Estimated by a model fitted to DFT

Formula & Method & Remark & Work of separation [J/m²] \\
\hline
NiTiO$_3$ (0001) [R$\bar{3}$] on top of ZnTe (111)A [F$\bar{4}$3m] & ML-predicted r2SCAN+rVV10 & - & 1.1 \\
Al (100) [Fm$\bar{3}$m] on top of LaLuO$_3$ (100) [Pnma] & ML-predicted r2SCAN+rVV10 & this method failed a lab check: work of separation & 1.42 \\
BiSe$_2$ (100) [C2/m] on top of LaCuOSe (102) [P4/nmm] & ML-predicted r2SCAN+rVV10 & - & 0.74 \\
Pd$_4$S (100) [P$\bar{4}$2$_1$c] on top of Hf$_5$Ge$_3$ (10$\bar{1}$0) [P6$_3$/mcm] & ML-predicted r2SCAN+rVV10 & - & 4.78 \\
Nb$_3$Se$_4$ (11$\bar{2}$0) [P6$_3$/m] on top of W (100) [Pm$\bar{3}$n] & ML-predicted r2SCAN+rVV10 & - & 2.57 \\
VB (010) [Cmcm] on top of LuPO$_4$ (110) [I4$_1$/amd] & ML-predicted r2SCAN+rVV10 & this method failed a lab check: work of separation & 1.41 \\
Fm-3m Rh(111) on P63mc CdS(10-10) & ML-predicted r2SCAN+rVV10 & this method failed a lab check: work of separation & 1.74 \\
Ac (111) [Fm$\bar{3}$m] on top of Nb (100) [Im$\bar{3}$m] & ML-predicted r2SCAN+rVV10 & - & 2.51 \\
Ti$_3$AlC$_2$ (0001) [P6$_3$/mmc] on top of MnIr (110) [P4/mmm] & ML-predicted r2SCAN+rVV10 & - & 4.98 \\
NbGe$_2$ (10$\bar{1}$1) [P6$_2$22] on top of PtSb (10$\bar{1}$0) [P6$_3$/mmc] & ML-predicted r2SCAN+rVV10 & - & 1.81 \\
Lu$_2$Sn$_2$O$_7$ (110) [Fd$\bar{3}$m] on top of HfSe$_3$ (10$\bar{1}$) [P2$_1$/m] & ML-predicted r2SCAN+rVV10 & - & 1.17 \\
MgTi$_2$O$_5$ (110) [Cmcm] on top of AgTaF$_6$ (001) [P4$_2$/mcm] & ML-predicted r2SCAN+rVV10 & - & 0.76 \\
Pt$_2$Ge (11$\bar{2}$1) [P$\bar{6}$2m] on top of MnTiO$_3$ (01$\bar{1}$2) [R$\bar{3}$] & ML-predicted r2SCAN+rVV10 & this method failed a lab check: work of separation & 1.42 \\
YPt$_2$ (111) [Fd$\bar{3}$m] on top of ScPd$_3$ (111) [Pm$\bar{3}$m] & ML-predicted r2SCAN+rVV10 & - & 3.42 \\
Mo$_3$B$_2$ (201) [P4/mbm] on top of BaPbO$_3$ (121) [Imma] & ML-predicted r2SCAN+rVV10 & this method failed a lab check: work of separation & 3.68 \\
ZrO$_2$ (100) [Pca2$_1$] on top of HfGeO$_4$ (001) [I4$_1$/a] & ML-predicted r2SCAN+rVV10 & - & 2.55 \\
TiAl (101) on C40-structured TaSi$_2$ (0001) & ML-predicted r2SCAN+rVV10 & this method has passed no lab check, and failed one on pairs that react & 4.32 \\
Ag (111) [Fm$\bar{3}$m] on top of SrAgP (0001) [P6$_3$/mmc] & ML-predicted r2SCAN+rVV10 & this method failed a lab check: work of separation & 1.22 \\
P63/mmc Ru(10-10) on P6/mmm TiB2(10-12) & ML-predicted r2SCAN+rVV10 & - & 4.88 \\
Ir (100) [Fm$\bar{3}$m] on top of YbHg (111) [Pm$\bar{3}$m] & ML-predicted r2SCAN+rVV10 & - & 3.45 \\
Zr$_5$Te$_6$ (10$\bar{1}$1) [P$\bar{3}$m1] on top of CuGaTe$_2$ (110) [I$\bar{4}$2d] & ML-predicted r2SCAN+rVV10 & this method failed a lab check: work of separation & 0.71 \\
TiAl$_3$ (112) [I4/mmm] on top of HfSe$_3$ (001) [P2$_1$/m] & ML-predicted r2SCAN+rVV10 & this method failed a lab check: work of separation & 1.08 \\
P63/mmc V2GaC(0001) on P4/mmm PdHg(101) & ML-predicted r2SCAN+rVV10 & - & 3.92 \\
R-3c Zr3O(0001) on Fd-3m Mg2GeO4(111) & ML-predicted r2SCAN+rVV10 & this method failed a lab check: work of separation & 4.47 \\